The following values are all machine-learning estimates of the named functional's results, rather than calculations or measurements. Some random noise has been added.

Using ML-predicted r2SCAN, we find that the relaxed film-substrate work of separation for B-ended ReB$_{2}$(0001) coated with Pt(111), with Cl at a coverage of 0.57 ML at the boundary (remark: not checked against measurements) is about 0.3 J/m2.
The ML-predicted HSE06 functional places the total binding energy (energy released on assembling the neutral cluster from isolated neutral defects) for a complex of one vacancy and one P and one Ge on adjoining lattice sites in diamond cubic Si (Fd$\bar{3}$m, cubic) at 2.5 eV.
Next is β-gallia-structured Al$_{2}$O$_{3}$(100) coated with In(101), with 2.3 atoms/nm² of Cl at the boundary (remark: not checked against measurements), where ML-predicted r2SCAN puts the interfacial work of separation at 0.1 J/m2.
The value we adopt for the ML-predicted r2SCAN relaxed work of separation of baddeleyite-structured HfO$_{2}$(001) covered first with 9.5 atoms/nm² of O and then with Ni(001) (remark: not checked against measurements) is 0.97 J/m2.
For one S atom in place of a host Si atom at the Si(111) face beneath a layer of ZrCu$_{5}$ (remark: an idealized interface), ML-predicted r2SCAN gives the segregation energy per atom (most stable interface position minus a position inside the semiconductor) as about -2.0 eV.
The ML-predicted r2SCAN value of the best-site segregation energy (interface minus semiconductor interior) for a single As atom replacing Si located at the SiGe(100)/V$_{3}$Ge boundary (remark: an idealized interface) is about -1.30 eV.
